Task: estimate the ML-r2SCAN result for amorphous TiO2/Y2O3-doped SiO2 (4.1 mol% TiO2 and 1.5 mol% Y2O3) (remark: a learned potential made the glass).
Answer: form. energy -2.95 eV/atom

Q: What does ML-r2SCAN+rVV10 give for KTlCdBr6 [P312]?
A: The hole mass is 5.2 mₑ.

Task: estimate the ML-r2SCAN result for the Va_Ti⁰ defect in intermetallic TiV2Tc2 [No. 123] (Ti-rich chemical potentials).
Answer: E_form 3.87 eV

Task: estimate the ML-RPBE result for the (110) surface plane of OPd2Pb [No. 225].
Answer: adsorption energy of CO calculated with the RPBE functional -1.15 eV

Q: What does ML-r2SCAN+D4 give for the (001) surface plane of intermetallic Hf2Sn [No. 139]?
A: The work function Φ is 3.70 eV.

Task: estimate the ML-r2SCAN+rVV10 with HSE06 band edges result for a Sr2Ta2O7(010) [Cmcm]/DyCl3(001) [Cmcm] junction (remark: 4f levels left out).
Answer: valence-band offset (film minus the substrate) 0.79 eV

Task: estimate the ML-PBEsol result for the lanthanum indium antimonide LaIn2Sb2 [No. 15].
Answer: predicted energy band gap 0.00 eV

Task: estimate the ML-r2SCAN result for a largely disordered AlMg/a-HfO2 stack, with 4.5 O/nm² at the interface (remark: a learned potential made the glass; this method failed a lab check).
Answer: effective metal work function 3.36 eV

Q: What does ML-r2SCAN+rVV10 with HSE06 band edges give for single-layer α-In2Se3 (tetrahedral In down) contacted by Ir(110) (remark: this method failed a lab check)?
A: The barrier height ΦBn is 0.11 eV.

Q: What does ML-r2SCAN give for La dissolved in W at 500 K?
A: The GB segregation free energy is -2.69 eV.

Q: What does ML-r2SCAN give for the (105) surface plane of zirconium lead oxide Zr3PbO8 [No. 121]?
A: The specific surface energy is 1.27 J/m².

Task: estimate the ML-r2SCAN result for AgBS2 [Cc].
Answer: predicted energy band gap 1.83 eV

Task: estimate the ML-r2SCAN result for the (11-20) surface plane of AlTlSiO4 [No. 173].
Answer: VBM depth below vacuum 6.30 eV

Q: What does ML-r2SCAN give for CeMg9V3Rh3 [P6/mmm] (remark: without LO-TO splitting)?
A: The highest optical phonon frequency at Γ is 345 cm⁻¹.

Q: What does ML-r2SCAN give for intermetallic MgIrPt6 [No. 60]?
A: The intraband plasma frequency is 3.94 eV.

Q: What does ML-r2SCAN give for Cu2Sc2CaSrS6 [No. 2]?
A: The hole mass is 0.89 mₑ.

Task: estimate the ML-r2SCAN+rVV10 result for amorphous HfO2-SiO2-Nb2O5 (33.5 mol% SiO2 and 15.6 mol% Nb2O5, balance HfO2) (remark: a learned potential made the glass).
Answer: modulus of elasticity in tension 91 GPa

Task: estimate the ML-r2SCAN+rVV10 result for Im-3m Ta(111) on Fm-3m TiC(100) (remark: this method failed a lab check).
Answer: work of separation W_sep 3.81 J/m²

Task: estimate the ML-r2SCAN result for amorphous Zr55Si25Pb11Ni9 (remark: a learned potential made the glass).
Answer: density 6.85 g/cm3

Task: estimate the ML-r2SCAN result for a ScZn/a-Al2O3 stack, with 2 O/nm² at the interface (remark: a learned potential made the glass; this method failed a lab check).
Answer: effective metal work function 3.56 eV

Task: estimate the ML-r2SCAN+U result for the lithium gallium fluoride LiGaF4 [No. 217].
Answer: rigidity modulus 16.2 GPa

Q: What does ML-HSE06 give for Hg6Cd2ZnTe4PS6 [No. 5]?
A: The predicted energy band gap is 0.13 eV.

Task: estimate the ML-r2SCAN result for the (100) surface of AgCu2PS4 [I-4].
Answer: specific surface energy 0.47 J/m²

Q: What does ML-r2SCAN give for the hafnium titanium arsenide HfTiAs2 [No. 186]?
A: The compression modulus is 128 GPa.